Predictions of a model fitted to DFT for possibly hypothetical materials:

ML-r2SCAN+rVV10 run on C14H18N2O (P-1, #2) finished: average electron effective mass = 6.0 m_e
ML-r2SCAN+rVV10 run on H21C26SN4ClO3 (Pna2_1, #33) finished: average electron effective mass = 9.5 m_e
ML-HSE06 with spin-orbit coupling where it matters, over all directions run on Bi2ZnPdO6 (R-3, #148) finished: average electron effective mass = 0.74 m_e
ML-r2SCAN meta-GGA run on Ba2Li2ZrSbO7 (R3, #146) finished: average electron effective mass = 1.77 m_e